Machine-learning estimates, not calculations

Task: estimate the ML-predicted r2SCAN+rVV10 result for the K(110)/CaMoO4(112) (scheelite type) interface (remark: this method failed a lab check: a work of adhesion's change between two substrates).
Answer: work of separation 0.68 J/m2

Q: What does ML-predicted r2SCAN+rVV10 give for a tetragonal BaNb7O9(001)/tetragonal LaOF(001) junction (remark: this method failed a lab check: work of separation)?
A: The work of separation is 1.46 J/m2.

Q: What does ML-predicted r2SCAN+rVV10 give for a hexagonal Ta2AlC(0001)/tetragonal Cu2ZnSnSe4(100) junction (remark: this method failed a lab check: work of separation)?
A: The work of separation is 3.03 J/m2.

Task: estimate the ML-predicted r2SCAN+rVV10 result for P63/mmc NiSb(10-10) on Fd-3m Si(100) (remark: this method failed a lab check: work of separation).
Answer: work of separation 1.81 J/m2

Q: What does ML-predicted r2SCAN+rVV10 give for a cubic Ag(111)/cubic BeSe(111)A junction (remark: this method failed a lab check: work of separation)?
A: The work of separation is 0.77 J/m2.

Task: estimate the ML-predicted r2SCAN+rVV10 result for a rhombohedral Bi(01-12)/cubic InSb(110) junction (remark: this method failed a lab check: work of separation).
Answer: work of separation 0.64 J/m2

Task: estimate the ML-predicted r2SCAN+rVV10 result for a hexagonal Ru(0001)/cubic Bi2Ir2O7(100) junction.
Answer: work of separation 1.96 J/m2

Task: estimate the ML-predicted r2SCAN+rVV10 result for the Mo(110)/LaGaO3(120) (orthorhombic perovskite type) interface (remark: this method failed a lab check: a work of adhesion's change between two substrates).
Answer: work of separation 1.92 J/m2

Task: estimate the ML-predicted r2SCAN+rVV10 result for Cmcm HfGe2(010) on Pm-3m NbO(100).
Answer: work of separation 3.49 J/m2

Task: estimate the ML-predicted r2SCAN+rVV10 result for a cubic Co2FeSi(100)/orthorhombic Sr3Sn2O7(100) junction (remark: this method failed a lab check: work of separation).
Answer: work of separation 1.95 J/m2

Task: estimate the ML-predicted r2SCAN+rVV10 result for a cubic Fe(110)/hexagonal MoP(0001) junction.
Answer: work of separation 5.15 J/m2

Task: estimate the ML-predicted r2SCAN+rVV10 result for a monoclinic TaAs2(20-1)/tetragonal Nb21S8(100) junction.
Answer: work of separation 2.77 J/m2